Neural-network predictions

We ran ML-r2SCAN on AuGdO₃ (space group R3c) and found that its bulk modulus is 123 GPa. We ran ML-r2SCAN on amorphous Si79Ni15Zn6 oxide (remark: a learned potential made the glass) and found that its dielectric constant κ (static) is 4.62. We ran ML-r²SCAN with HSE06 band edges on Cl incorporated on the O sublattice in BrO₄Y₃ (space group Cmcm) (remark: further charges may be stable) and found that its (0/−1) defect level above the top of the valence band is 5.48 eV. We ran ML-r2SCAN on LaHo2Tl4 (space group P4mm) (remark: 4f levels left out) and found that its estimated E_gap is 0.00 eV. We ran ML-r2SCAN on the (102) surface of PbRh₂Sc₂Sm₃ (space group I-42m) and found that its surface energy σ is 1.09 J m⁻². When Dy incorporated on the C sublattice in C₁₃H₁₂O₂ (space group P-3) is calculated with ML-HSE06 (remark: further charges may be stable; 4f levels left out), the (+1/0) defect level above the top of the valence band is 2.02 eV. We ran ML-RPBE on the (0001) surface of Yb2MnPdO6 (space group R-3) and found that its nitrogen adsorption energy calculated with the RPBE functional is 1.96 eV. We ran ML-r²SCAN+rVV10 on rhombohedral CuGaO₂(01-12) on rutile-type CoF₂(100) (remark: this method failed a lab check) and found that its work of separation per unit area is 1.24 J m⁻². When Mn incorporated on the Cd sublattice in ordered CdTe₀.₈₇₅Se₀.₁₂₅ (space group F-43m) (in the growth that favours it most) is calculated with ML-r²SCAN+rVV10 with HSE06 band edges (remark: further charges may be stable), the defect formation energy E^f for a mid-gap Fermi level is 0.04 eV. When the K₀.₅Na₀.₅Ta₀.₅Nb₀.₅O₃/SrSn₀.₇₅Zr₀.₂₅O₃ heterojunction grown on KSbO₃(001) is calculated with an ML model of a dielectric-dependent hybrid+SOC (remark: this method failed a lab check), the conduction band lineup (SrZr₀.₂₅Sn₀.₇₅O₃ measured from K₀.₅Na₀.₅Ta₀.₅Nb₀.₅O₃) is 1.66 eV. We ran ML-r²SCAN+rVV10 on HfNa₂S₃ (space group C2/m) and found that its electron band mass is 0.79 m0. When N vacancy in Hf2N2Po (space group P21/m) is calculated with ML-DD-RSH-CAM (remark: further charges may be stable), the (0/−1) defect level above the top of the valence band is 1.51 eV. We ran ML-r²SCAN+rVV10 on TiO2-terminated cubic perovskite-type BaTiO₃(001) with a CoAl(110) overlayer (remark: this method failed a lab check) and found that its interface separation energy is 1.71 J m⁻². We ran ML-r2SCAN on a neutral Sr vacancy in Ge₃SrTi (space group I4mm) (Sr-rich) and found that its energy of formation is 2.85 eV. When Ba2Sc5In3O2 (space group I4/mmm) is calculated with ML-r2SCAN, the ΔE_f is -1.43 eV/atom. We ran ML-r²SCAN+rVV10 on the (11-3) surface of Cs6FBr (space group C2/m) and found that its work function Φ is 1.90 eV.